Task: estimate the ML-DFT-HSE06 result for Sn6Zn3Mg6Se17 (Pmm2).
Answer: predicted bandgap energy 0.2 eV

Task: estimate the ML-DFT-r2SCAN result for C4H14B5NO11 (P-1).
Answer: clamped-ion permittivity ε∞ computed with the r2SCAN functional 2.3

Task: estimate the ML-r2SCAN with HSE06 band edges result for Li on α-Ga2O3(0001) (remark: this method failed a lab check).
Answer: electron Schottky barrier -0.3 eV

Task: estimate the ML-r2SCAN+rVV10 with HSE06 band edges result for the Cu2O (111)/ScAlN2 (010) [wurtzite (10-10)] interface.
Answer: VBO (film relative to the substrate) 0.8 eV

Task: estimate the ML-DFT-r2SCAN result for InPtV6 (Pm-3).
Answer: ΔEf -0.2 eV/atom

Task: estimate the ML-r2SCAN+rVV10 result for ordered SbI0.25Cl0.75 (Cmc2_1).
Answer: shear modulus of elasticity 6 GPa

Q: What does ML-r2SCAN+rVV10 give for a bilayer of Mg2Al2Se5 (remark: this method failed a lab check)?
A: The separation energy per unit area is 0.24 J/m^2.

Task: estimate the ML-r2SCAN+rVV10 with HSE06 band edges result for the LuN (100)/Mg3Nb6O11 (11-20) interface.
Answer: VBO (film relative to the substrate) -0.5 eV